Rough figures, taken from calculations and perturbed at random.

Note that the approximate HSE06 charge-state transition level (-/2-) referenced to the VBM for the germanium-vacancy pair (GeAl–VAl) in wurtzite AlN (P63mc) is 2.96 eV.
Estimated charge-state transition level (2+/0) referenced to the VBM for the antimony-hydrogen pair (Sb(Si)–H(i)) in zinc-blende SiGe (F-43m, ordered alloy structure) (remark: Sb_Si–H_i(0) can rearrange into a lower defect; Sb_Si–H_i can rearrange into a lower defect) (approximate HSE06): 0.1 eV.
With approximate PBE0, the charge-state transition level (2+/0) referenced to the VBM for the carbon-vacancy pair (CN–VN) in beta-Si3N4 (P63/m) is 1.30 eV.
If approximate r2SCAN is used for the germanium-copper pair (Ge(Si)–Cu(i)) in α-quartz SiO2 (P3221), the resulting charge-state transition level (2+/+) referenced to the VBM is about 0.60 eV.
Property: charge-state transition level (2+/+) referenced to the VBM; system: the yttrium-vacancy pair (YLa–VO) in A-type La2O3; approximate HSE06 value: about 3.8 eV.
This section concerns S on N's site next to Ti on Al's site in wurtzite AlN (P63mc), whose charge-state transition level (2+/+) referenced to the VBM in approximate HSE06 is 2.68 eV.
Within approximate r2SCAN, the charge-state transition level (0/-) referenced to the VBM for the lithium-zinc pair (LiGa–ZnGa) in wurtzite GaN (P63mc) (remark: the host may rearrange around Li_Ga–Zn_Ga(0)) comes to about 0.15 eV.
Method: approximate PBE0; property: charge-state transition level (2-/4-) referenced to the VBM; structure: the germanium-vacancy pair (GeZr–VZr) in monoclinic ZrO2 (P21/c) (remark: the host may rearrange around Ge_Zr–v_Zr(-2); Ge_Zr–v_Zr(-4) may not be converged); value: 2.70 eV.
In this work, the charge-state transition level (0/2-) referenced to the VBM for the lanthanum-lutetium pair (LaHf–LuHf) in monoclinic HfO2 (remark: the host may rearrange around La_Hf–Lu_Hf(0)) at the approximate HSE06 level is 1.13 eV.
Estimated charge-state transition level (2+/+) referenced to the VBM for the fluorine-magnesium pair (FC–MgSi) in 4H-SiC (P63mc) (remark: at or just beyond a band edge in HSE06) (approximate r2SCAN): -0.3 eV.
Turning to F on O's site next to F on O's site in HfSiO4 (I41/amd) (remark: F_O–F_O(0) has rearranged away from the named sites; the host may rearrange around F_O–F_O(0); the host may rearrange around F_O–F_O(-2)), the approximate r2SCAN charge-state transition level (0/2-) referenced to the VBM amounts to 5.1 eV.
Evaluating the charge-state transition level (-/2-) referenced to the VBM for the boron-titanium pair (BSi–TiHf) in hafnon (HfSiO4) with approximate r2SCAN gives 4.1 eV.
